Estimates, from a fitted model

For each compound: ML-estimated thermal conductivity [W/(cm K)]; ML-estimated average volume per atom [Å³/atom]
Cl₈Li₂Rb₂Se: 0.0052, 26.6
Ca₂RuS₆Y: 0.0144, 20.8
NbRb₃S₄: 0.0099, 32.2
BrCl₆Rb: 0.0064, 29.7
Ho₁.₉₇Ni₀.₀₃O₃: 0.075, 14.72
Ga4C3: 0.103, 12.69
KTmSe2: 0.0290, 28.0
BiFe₂HoO₁₂W₂: 0.0186, 12.44
F₁₉KS₃: 0.0099, 14.27
Mn0.95Fe0.05CO3: 0.0434, 10.31
CaCrS₄: 0.0215, 21.3
Sc₂Sn₂Te₅: 0.0107, 30.3
Ca3.6Ba0.4P2Te: 0.0146, 27.7
CdGeB2As4: 0.123, 18.63
NbPRu: 0.101, 14.06
Cd₀.₅₃Sr₀.₄₇Cl₂: 0.0092, 26.5
Ba₂OP₂Sr₂: 0.0097, 28.2
Li2Fe12P7: 0.0394, 11.94
Ga₂GeO₈W: 0.0388, 10.85
GaRbTe₄: 0.0068, 36.4
Li2GeSe3: 0.0230, 23.3
AgBiO₄: 0.0436, 13.16
BiLiTe₂: 0.0070, 28.9
In₅LiS₈: 0.0239, 22.0